AlB2-type ThSi2 by ML-r²SCAN -> transverse elastic wave velocity vt 2.49 km s⁻¹
C5H5CoN2S2 (P21/c) by ML-r2SCAN+rVV10 -> transverse elastic wave velocity vt 1.91 km s⁻¹
Ir6HfAl (P4/mmm, no. 123) by ML-r²SCAN -> transverse elastic wave velocity vt 2.78 km s⁻¹
MnRh2S4 (Fd-3m) by ML-r²SCAN -> transverse elastic wave velocity vt 2.84 km s⁻¹